Estimates from a network trained on simulations for real and hypothetical materials (not first-principles results).

We ran ML-r2SCAN+rVV10 on Cu4HfS2Te2 [Cmme] and found that its bulk modulus is 46.3 GPa. When LaMoO8P2(0001) surface [P-3m1] is calculated with ML-DFT (r2SCAN), the ionization potential is 3.64 eV. When amorphous Ti-Si-Sc-O (cation ratio Ti:Si:Sc = 46:35:19) is calculated with an ML model of a learned potential, the density is 3.35 g/cm³. When Al2O16Si6Sr(1-10) surface [P1] is calculated with ML-DFT (r2SCAN), the surface energy is 1.34 J/m2. When Ca2GaInO5 [C2/m] is calculated with ML-DFT (r2SCAN), the estimated band gap is 2.87 eV. When AgGaGeO4 [R3c] is calculated with ML-DFT (r2SCAN), the static dielectric constant is 5.30. We ran ML-r2SCAN+rVV10 on the SnI4O12 bilayer (remark: this method failed a lab check) and found that its work of separation is 0.732 J/m². When Ta (110)/La2SiO5 (−101) (X1 oxyorthosilicate type) is calculated with ML-r2SCAN+rVV10 with HSE06 band edges, the electron barrier is 2.02 eV. When NiPPr2 [P21/m] is calculated with ML-DFT (r2SCAN), the plasma frequency is 2.53 eV. When Cs2F6GaLi(11-20) surface [R-3m] (from the bulk band edges) is calculated with ML-DFT (r2SCAN), the ionization potential is 8.58 eV. When an In0.1875Al0.4375Ga0.375As0.8125P0.1875/Al0.5625In0.4375As heterostructure, coherently strained to (110)-oriented In0.25Ga0.75As is calculated with ML-HSE06 with spin–orbit coupling (remark: this method failed a lab check), the hole barrier from the first layer into the second is -0.06 eV. When O3TiZr(010) surface [Pca21] is calculated with ML-DFT (r2SCAN), the surface energy is 1.56 J/m2. We ran ML-RPBE on Heusler Co2MnSn(110) surface and found that its adsorption energy of O by RPBE is -0.47 eV. We ran ML-DFT (r2SCAN) on BeHgSe2 [Pna21] and found that its electronic permittivity is 7.67. When the (010) surface of Mn3FeMg [Cmcm] is calculated with ML-DFT (r2SCAN), the work function is 3.66 eV. When a Pb0.5Sr0.5TiO3/LaSc0.5Al0.5O3 heterostructure, coherently strained to (001)-oriented KTaO3 is calculated with an ML model of a dielectric-dependent hybrid with spin–orbit coupling (remark: this method failed a lab check), the electron barrier from the first layer into the second is 2.67 eV. When ZnTe (100) (F-43m) grown on LaAsTe (101) (Pnma) is calculated with ML-r2SCAN+rVV10 with HSE06 band edges, the valence offset (film less substrate) is -0.09 eV. We ran ML-DFT-PBEsol on RbSc2Te4 [P2/m] and found that its resistivity at 300 K is 55 μΩ cm. When the GaPb/a-HfO2 interface, with 2 O/nm² at the interface is calculated with ML-DFT (r2SCAN) (remark: a learned potential made the glass), the unrelaxed work of separation is 1.49 J/m². We ran ML-r2SCAN+U on Pb2ThO4 [P4/nmm] and found that its estimated band gap is 2.32 eV. We ran ML-HSE06 with spin–orbit coupling on a Mg0.0625Cd0.9375S/Ga0.3125In0.6875P heterostructure, coherently strained to (001)-oriented Cd0.125Mg0.875Se (remark: this method failed a lab check) and found that its electron barrier from the first layer into the second is 0.20 eV. We ran ML-HSE06 with spin–orbit coupling on an Al0.4375In0.5625As/In0.5Al0.5As0.875Sb0.125 heterostructure, coherently strained to (001)-oriented GaSb (remark: this method failed a lab check) and found that its electron barrier from the first layer into the second is 0.07 eV. We ran ML-DFT (r2SCAN) on ZrCr2 on an AlN (10-10) substrate and found that its interface energy is 1.99 J/m². We ran ML-r2SCAN+rVV10 with HSE06 band edges on monolayer Bi2Se3 on Ir(111) (remark: this method failed a lab check) and found that its electron barrier is -0.64 eV.